formula & symmetry & case & functional & remark & result \\
\hline
Ba2(NO3)(OH)3 & P-62m & interstitial Ba & ML-HSE06 & further charges may be stable & trap level Et − Ev (0/+) 3.4 eV \\
cubic Pd(110) grown on cubic Ag2MoO4(110) & - & - & ML-r2SCAN+rVV10 & this method failed a lab check & work of separation W_sep 1.7 J m-2 \\
interface between Ta2Si and CdSe(0001) & - & - & ML-r2SCAN with HSE06 band edges & this method failed a lab check & φBn -0.5 eV \\
orthorhombic ZnGeN2(010)/tetragonal BaSrTi2O6(100) [perovskite (110)] interface & - & - & ML-r2SCAN+rVV10 with HSE06 band edges & - & valence band lineup (ZnGeN2 measured from BaSrTi2O6) 1.3 eV \\